Neural-network predictions for possibly hypothetical materials (not simulated directly):

Crystal	Space group	Theory	Resistivity ρ at 300 K [μΩ-cm]
titanium ruthenium tungsten phosphide (Ti3Ru2WP3)	No. 38	ML-DFT (r2SCAN)	162
Y2Hf7Sb8AsPt14	P6/mmm	ML-DFT (r2SCAN)	90
calcium cobalt silicide (Ca2CoSi2)	No. 12	ML-DFT (r2SCAN)	61
La-Zr-Os-W compound La2Zr6OsW	No. 107	ML-PBEsol + SOC	80
Pd2PtGe2	Cmc21	ML-DFT (PBEsol)	28
SmPdIn	P-62m	ML-DFT (r2SCAN)	62
ScZr7C2N3	No. 65	ML-DFT (r2SCAN)	39
niobium nitride (Nb5N4)	No. 157	ML-DFT (r2SCAN)	71
Np-Zn-Mn compound NpZn2Mn2	No. 139	ML-DFT (PBEsol)	85
ordered InSe0.75S0.25	No. 65	ML-DFT (r2SCAN)	39
Ti2Hf5P6O4	No. 87	ML-DFT (r2SCAN)	54
Y-Pt-Al compound Y2PtAl3	No. 8	ML-DFT (PBEsol)	40
vanadium phosphide (V5P4)	No. 62	ML-DFT (PBEsol)	132
ZrPa2Mo	P4/nmm	ML-PBEsol + SOC	38
ScMn3CuSi5Ni3B	No. 123	ML-DFT (PBEsol)	51
Sc-Rh compound Sc3Rh4	No. 148	ML-DFT (r2SCAN)	37
BaPdSn2	R-3m	ML-DFT (PBEsol)	29
titanium cobalt nitride (Ti6CoN)	No. 38	ML-DFT (PBEsol)	113
VBeGe	P63/mmc	ML-DFT (r2SCAN)	30
Tb-Pd-In compound TbPdIn	No. 189	ML-DFT (r2SCAN)	55
SiSn2	I4/mcm	ML-DFT (PBEsol)	14
Zr3Ti2Cu3C2	Cmcm	ML-DFT (r2SCAN)	93
Y-Sc-Pd compound Y4ScPd5	No. 123	ML-DFT (r2SCAN)	15
YIr2CuB	P-62c	ML-DFT (r2SCAN)	43
calcium silver phosphide (Ca3AgP3)	No. 44	ML-DFT (r2SCAN)	84
VPd2Ru6Pt3	P-6m2	ML-DFT (r2SCAN)	24
lanthanum yttrium nickel arsenide (LaYNi4As4)	No. 139	ML-DFT (PBEsol)	41
titanium gallium nitride (Ti2Ga2N)	No. 166	ML-DFT (r2SCAN)	33
cobalt germanide (CoGe7)	No. 166	ML-DFT (r2SCAN)	37
BaSrSc6V2Os6As2	P4mm	ML-DFT (r2SCAN)	34
Hf-Sc-Cu-Bi compound HfSc4Cu2Bi3	No. 134	ML-PBEsol + SOC	59
Cr-Re-Rh compound Cr2ReRh3	No. 13	ML-DFT (r2SCAN)	32